Output of a DFT surrogate for real and hypothetical materials (not calculations)

Compound  Symmetry  System  Functional  Remark  Result
melt-quenched amorphous ZnO-In2O3-WO3 (molar ratio 64.6:24.2:11.2)  -  -  ML-DFT (r2SCAN)  a learned potential made the glass  DC dielectric constant 16.1
La3MgIr8  R3m, rhombohedral  -  ML-r²SCAN, from the Fermi surface  -  average unscreened plasma frequency 2.58 eV
SrGaLuSe4  P4/nbm  -  ML-r²SCAN+rVV10  -  rigidity modulus 27.3 GPa
ZrC(100)/1L SnSe2  -  -  ML-r²SCAN+rVV10 with HSE06 band edges  this method failed a lab check  φ_Bn 0.02 eV
GdP5 (001)  P21/m, monoclinic  -  ML-DFT (r2SCAN)  -  ionisation energy 4.33 eV
Y6Mg3O2N2H2Se6  P-1, triclinic  -  ML-DFT (r2SCAN)  -  bulk modulus 81 GPa
ZrO2-terminated cubic perovskite-structured BaZrO3(001)–Zn(0001) interface  -  -  ML-r²SCAN+rVV10  this method failed a lab check  interfacial cleavage energy 0.78 J/m^2
N63Al  Fmm2, orthorhombic  -  ML-DFT (r2SCAN)  -  bulk modulus 15.0 GPa
orthorhombic perovskite-structured LaScO3(001)–Fe(110) interface  -  -  ML-r²SCAN+rVV10 with HSE06 band edges  -  φ_Bn 1.89 eV
BeTiP2  I-42d  (110) surface, from the bulk band edges  ML-hybrid DFT (HSE06)  -  ionisation energy 5.64 eV
Cs10Ge4Te3  P-42m, tetragonal  -  ML-r²SCAN+rVV10  -  estimated electronic band gap 1.24 eV
melt-quenched amorphous TeO2-SiO2-TiO2-Al2O3 (molar ratio 43.9:37.8:16.3:2)  -  -  ML-r²SCAN+rVV10  a learned potential made the glass  ΔE_f -2.19 eV per atom